Surrogate-model predictions

## o-HfO2 [Pca21], interstitial oxygen beside a Li_Hf substitution
ML-predicted HSE06 results
charge-conserving binding energy for Li_Hf(0) + O_i(+1) → Li_Hf–O_i(+1): 2.19 eV